Ge(111) contacted by Au2Ga was studied in ML-r2SCAN with HSE06 band edges (remark: this method failed a lab check), where its n-type SBH equals 0.71 eV. β-Ga2O3(100) contacted by Pd2Ga was studied in ML-r2SCAN with HSE06 band edges (remark: this method failed a lab check), where its n-type SBH equals 0.63 eV. Within ML-r2SCAN with HSE06 band edges, VB2 on Si(001) (remark: this method failed a lab check) is found to have an n-type SBH of 0.50 eV. Within ML-r2SCAN with HSE06 band edges, diamond(110) contacted by ScGa (remark: this method failed a lab check) is found to have an n-type SBH of 4.27 eV. Within ML-r2SCAN with HSE06 band edges, InGaP2(001) contacted by ZrOs2 (remark: this method failed a lab check) is found to have an n-type SBH of 0.65 eV. Within ML-r2SCAN with HSE06 band edges, AlGaN2(0001) contacted by PdIn (remark: this method failed a lab check) is found to have an n-type SBH of 1.72 eV. Within ML-r2SCAN with HSE06 band edges, 3C-SiC(110) contacted by V2H (remark: this method failed a lab check) is found to have an n-type SBH of 0.40 eV. Within ML-r2SCAN with HSE06 band edges, CdTe(001) contacted by MoNi4 (remark: this method failed a lab check) is found to have an n-type SBH of 0.50 eV. Si(111) contacted by YIr, with S segregation was studied in ML-r2SCAN with HSE06 band edges (remark: this method failed a lab check), where its n-type SBH equals 0.39 eV. Within ML-r2SCAN with HSE06 band edges, Si(110) contacted by ZrNi2Ga (remark: this method failed a lab check) is found to have an n-type SBH of 0.39 eV. ZnS(110) contacted by V3Pt was studied in ML-r2SCAN with HSE06 band edges (remark: this method failed a lab check), where its n-type SBH equals 1.26 eV. Within ML-r2SCAN with HSE06 band edges, PtSn2 on CdZnTe2(001) (remark: this method failed a lab check) is found to have an n-type SBH of 0.71 eV. AlGaN2(000-1) contacted by V2Ga5 was studied in ML-r2SCAN with HSE06 band edges (remark: this method failed a lab check), where its n-type SBH equals 1.32 eV. diamond(111) contacted by ScSe was studied in ML-r2SCAN with HSE06 band edges (remark: this method failed a lab check), where its n-type SBH equals 4.25 eV. N-terminated diamond(110) contacted by Rh2Si was studied in ML-r2SCAN with HSE06 band edges (remark: this method failed a lab check), where its n-type SBH equals 2.50 eV. Si(110) contacted by VGe2, with Zn segregation was studied in ML-r2SCAN with HSE06 band edges (remark: this method failed a lab check), where its n-type SBH equals 0.53 eV.